ML-r2SCAN+rVV10 predicts that a film of orthorhombic LaInO3(100) on trirutile MgSb2O6(100) (remark: this method failed a lab check) has a work of separation of 2.50 J m-2.
ML-r2SCAN+rVV10 gives a film of monoclinic Y2SiO5(20-1) on orthorhombic MoO3(100) (remark: this method failed a lab check) a work of separation of 0.45 J m-2.
ML-r2SCAN predicts that Mg5BeO6 in C2/m has a formation energy from the elements of -2.91 eV/atom.
ML-r2SCAN predicts that thallium in tantalum at 900 K has a grain-boundary segregation free energy ΔG_seg of -0.50 eV.
ML-PBEsol predicts that monoclinic TaCo9Sb2 (tantalum cobalt antimonide) in Pc has a bulk modulus B of 204 GPa.
ML-r2SCAN gives amorphous Si0.779N0.221:H (32 at.% H, ρ = 2.139 g/cm³) (remark: a learned potential made the glass) an ε(0) of 10.5.
ML-r2SCAN predicts that the (301) surface of In7Ge4 in Imm2 has a work function φ of 4.13 eV.
ML-r2SCAN+rVV10 gives the (001) facet of orthorhombic Ca3Cu3Ga8 intermetallic in Immm a surface energy γ of 1.17 J m-2.
ML-r2SCAN with hybrid band edges gives a-Ti0.7Ga0.3O1.85 on 4H-SiC (remark: a learned potential made the glass; this method failed a lab check) a ΔE_c (Ti0.7Ga0.3O1.85 minus 4H-SiC) of -0.16 eV.
ML-r2SCANh gives tetragonal CuAlGeSe4 in I-4 a total (electronic + ionic) dielectric constant of 9.3.
ML-r2SCAN predicts that hexagonal HfV3S6 (hafnium vanadium sulfide) in P6322 has a plasma energy ħω_p (r2SCAN) of 0.50 eV.
ML-HSE06 gives monoclinic NaLiYCl5 (sodium lithium yttrium chloride) in C2/c an estimated E_g of 6.31 eV.
ML-r2SCAN predicts that the (201) facet of monoclinic Ba12BiV7O32 (barium bismuth vanadium oxide) in Cm has a surface energy γ of 0.61 J m-2.
ML-r2SCAN predicts that triclinic Rb8SnHgBi4 intermetallic in P1 has a mean linear CTE at room temperature of 29.8 ppm/K.
ML-HSE06 with spin–orbit coupling predicts that CdS1−xTex (x = 0.375)/CdS1−xTex (x = 0.4375) (substrate: Cd0.3125Mg0.6875S(110)) (remark: this method failed a lab check) has a conduction band step from CdS0.625Te0.375 to CdS0.5625Te0.4375 of 0.05 eV.
ML-r2SCAN with HSE06 band edges gives a CaSi/3C-SiC(100) Schottky contact (remark: this method failed a lab check) a Schottky barrier to the conduction band of 0.37 eV.